ML-G0W0 with spin-orbit coupling predicts that Tl2MgSnTe4 in C2/c has an estimated energy band gap of 0.92 eV.

ML-HSE06 predicts that LaGdZn₂Sb₂O₂ in P2₁2₁2 has an estimated energy band gap of 0.87 eV.

ML-HSE06 gives S₀.₅₈Ge₀.₃₃Sb₀.₀₉ glass (remark: a learned potential made the glass) an estimated gap without tail states of 2.47 eV.

ML-r²SCAN on a learned potential's paths gives O vacancy migration in Bi₂₄Ta₂O₄₁ in P222 (ion charge: -2, path: the easiest) a diffusion barrier of 0.65 eV.

ML-r²SCAN+U gives V2MoZrO6 in P1 (at 300 K) a lattice thermal conductivity without isotope scattering of 11.5 W m-1 K-1.

ML-r²SCAN+rVV10 predicts that Na₂YSb₃Te₆ in P3̄m1 has a B0 of 35.2 GPa.

ML-r²SCAN with HSE06's shift predicts that amorphous Ta66Ti30Nb4 oxide (remark: a learned potential made the glass; this method failed a lab check) has an estimated optical band gap Eg from the Tauc plot of 4.33 eV.

ML-r2SCAN gives Lu2SbAsSe2 in P42nm a B0 of 75 GPa.

ML-HSE06 predicts that Cs₂Ag₂PoS₄ in C2/m has an estimated energy band gap of 1.55 eV.

ML-r²SCAN+rVV10 with HSE06 band edges predicts that the orthorhombic CaAg (001)/tetragonal SrWO₄ (112) contact (remark: this method failed a lab check) has a Schottky barrier Φn of 0.68 eV.

ML-r²SCAN+rVV10 predicts that monoclinic ZnSiO₃ (110) on top of cubic ZrO₂ (111), coincidence cell 2 (remark: this method failed a lab check) has an interface separation energy of 1.25 J m⁻².

ML-r2SCAN gives Ti3Mn4Ni10Ge3Se10 in Ibam a B0 of 85 GPa.